# Output of a DFT surrogate for materials that may not exist (not simulated directly)

Calculations on tetragonal K6TaVSe8 [P-4m2, no. 115] with ML-r²SCAN and r²SCAN+rVV10 yield a maximum polar LO phonon wavenumber of 360 cm-1.